Surrogate-model predictions for possibly hypothetical materials (not simulated directly)

With an ML model of a dielectric-dependent hybrid with spin–orbit coupling, we obtain for a BiAlxSc1−xO3 (x = 0.75)/BaxPb1−xTiO3 (x = 0.5) heterostructure, coherently strained to (001)-oriented NdGaO3 (remark: this method failed a lab check) a band offset CBM(second layer) − CBM(first layer) of -0.49 eV.

Calculations on Sr0.5Pb0.5HfO3/BaTiO3 on PrScO3(001) with an ML model of a dielectric-dependent hybrid with spin–orbit coupling (remark: this method failed a lab check) yield a band offset CBM(second layer) − CBM(first layer) of -1.48 eV.